1. As4BeCaSi2 (I-4, No. 82), point defect Al_Si: ML-HSE06 (remark: further charges may be stable) transition level above valence band (0/-1) 0.0 eV